Machine-learning estimates, not calculations

We ran ML-estimated HSE06 on K at a Hf site beside Fe replacing a Hf atom in polar orthorhombic HfO2 and found that its stabilization energy of the pair in Fe_Hf(0) + K_Hf(+1) → Fe_Hf–K_Hf(+1) is 0.9 eV.